Crystal & Space group & Functional & Result \\
\hline
monoclinic Co$_4$Si$_3$ & #11 & ML-r2SCAN meta-GGA & crystallographic density D$_x$ 6.90 g/cm3 \\
orthorhombic Y$_6$Cu$_5$In & #65 & ML-r2SCAN meta-GGA & σ$_{abs}$/V for a small spherical nanoparticle in water at λ = 400–700 nm 23.1 μm²/μm³ \\
Y4RhSn8 & Pmm2 & ML-r2SCAN meta-GGA & first (lowest) plasmon energy 13.9 eV \\
tetragonal Y$_2$ScRh$_5$Si$_2$ & #127 & ML-r2SCAN meta-GGA & σ$_{abs}$/V for a small spherical nanoparticle in water at λ = 400–700 nm 17.9 μm²/μm³ \\